Cs₂CuVSe₄ in Fddd by ML-r2SCAN+rVV10 → c-axis hole mass m_h,c 11 m0